Surrogate-model predictions

crystal	space group	system	theory	remark	result
m-ZrO₂	-	nitrogen on the oxygen site paired with sodium on the zirconium site	surrogate HSE06	shallow levels aren't counted	E(2+/+) - E_VBM 1.49 eV
monoclinic HfO₂	P2₁/c	calcium on the hafnium site paired with iron on the hafnium site	estimated HSE06	shallow levels aren't counted	E(3-/4-) - E_VBM 3.94 eV